# Learned estimates of DFT results (not first-principles results)

Compound; Symmetry; Theory; Minimum Drude plasma frequency over polarization directions [eV]
Hf5 Nb2; I4/mmm; ML-DFT-r2SCAN; 3.84